Rough figures, taken from calculations and perturbed at random.

Evaluating the energy of segregation from the bulk for the sulfur dopant replacing germanium at site 6 of atomic plane 3 (coordinated by 1 Ge and 3 Si) at the interface between Si$_{0.5}$Ge$_{0.5}$ and amorphous Ti$_{0.50}$(Si,Ge)0.50, wide sample 1 with approximate r2SCAN (VASP, relaxed) gives -1.3 eV.
Turning to B for Si in plane 3 (site 1, with 4 Si as neighbours) at a contact of amorphous Ti0.50Si0.50 on Si, wide sample 1, the approximate HSE06 (VASP, unrelaxed, spin: True) energy of segregation from the bulk amounts to -1.2 eV.
Based on approximate HSE06 (VASP, unrelaxed, spin: True, spin orbit: False), the energy of segregation from the bulk for Sb for Ge in plane 4 (site 3, with 1 Ge and 3 Si as neighbours) at a contact of amorphous Ti0.50(Si,Ge)0.50 on Si0.5Ge0.5, sample 6 is estimated at -0.61 eV.
For Al for Si in plane 1 (site 3, with 2 Ti and 3 Si as neighbours) at a contact of amorphous Ti0.50Si0.50 on Si, sample 10, we find the approximate r2SCAN (VASP, relaxed) energy of segregation from the bulk to be -1.1 eV.
The approximate r2SCAN (VASP, relaxed, force limit: 0.015, k points: 4, spin orbit: False) value of the energy of segregation from the bulk for Sb for Si in plane 5 (site 1, with 1 Ge and 3 Si as neighbours) at a contact of amorphous Ti0.33(Si,Ge)0.67 on Si0.5Ge0.5, sample 4 is about -0.2 eV.
Method: approximate r2SCAN (Ansatz, on VASP's structure); property: energy of segregation from the bulk; structure: a substitutional phosphorus dopant at the a-Ti$_{0.50}$(Si,Ge)0.50-on-Si$_{0.5}$Ge$_{0.5}$ contact (wide sample 4, atomic layer 4, Si site 1, neighbouring atoms: 2 Ge and 2 Si); value: about -0.31 eV.
With exchange and correlation described by approximate r2SCAN (VASP, relaxed), the energy of segregation from the bulk for a-Ti$_{0.50}$(Si,Ge)0.50/Si$_{0.5}$Ge$_{0.5}$ (contact sample 1, dopant: As on Ge, plane 3, site 3, NN: 2 Ge, 2 Si) is -0.39 eV.
This section concerns As substituting for Si in plane 2 (site 1, 4 Si neighbors) at the a-Ni$_{0.50}$Si$_{0.50}$/Si interface, sample 3, whose energy of segregation from the bulk in approximate r2SCAN (VASP, relaxed) is -0.9 eV.
The entry for Ga for Si in plane 3 (site 1, with 2 Ge and 2 Si as neighbours) at a contact of amorphous Ti0.50(Si,Ge)0.50 on Si0.5Ge0.5, sample 2 records the approximate HSE06 + spin-orbit coupling energy of segregation from the bulk as -0.71 eV.
For sample 4 of Si$_{0.5}$Ge$_{0.5}$ contacted by amorphous Ti$_{0.33}$(Si,Ge)0.67 with the Si atom at site 2 of plane 5 (adjacent to 3 Ge and 1 Si) replaced by Se, the energy of segregation from the bulk at the approximate r2SCAN (VASP, relaxed) level of theory is -0.17 eV.
Within the approximate r2SCAN (VASP, unrelaxed, k points: 4) approximation, the energy of segregation from the bulk for As substituting for Ge in an amorphous Ti$_{0.50}$(Si,Ge)0.50 contact film on Si$_{0.5}$Ge$_{0.5}$ (sample 7, site 3, 1 Ti and 3 Si neighbors) takes the value about -1.22 eV.
For a system consisting of P substituting for Si in plane 3 (site 3, 4 Si neighbors) at the a-Co$_{0.50}$Si$_{0.50}$/Si interface, sample 2, the approximate r2SCAN (VASP, relaxed) energy of segregation from the bulk is -0.54 eV.
If you need the energy of segregation from the bulk for Ga for Si in plane 2 (site 1, with 2 Ge and 2 Si as neighbours) at a contact of amorphous Ti0.50(Si,Ge)0.50 on Si0.5Ge0.5, wide sample 7, approximate r2SCAN (VASP, relaxed, k points: 3) gives about -0.7 eV.
Checked the approximate r2SCAN (Ansatz, unrelaxed, spin orbit: False) energy of segregation from the bulk for an amorphous Ti$_{0.50}$Si$_{0.50}$ contact on Si (wide sample 10) with Sn in place of the Si atom at site 10 in the film (adjacent to 4 Ti and 3 Si) and got about -0.74 eV.
For As substituting for Si in plane 2 (site 4, 4 Si neighbors) at the a-Pt$_{0.50}$Si$_{0.50}$/Si interface, sample 2, the approximate HSE06 + spin-orbit coupling energy of segregation from the bulk is -1.3 eV.
Result for a-Co$_{0.50}$Si$_{0.50}$/Si contact sample 4 with B at interstitial site 1 of the amorphous film (2-fold coordinated by cobalt), approximate r2SCAN (VASP, relaxed) level, energy of segregation from the bulk: about 0.27 eV.
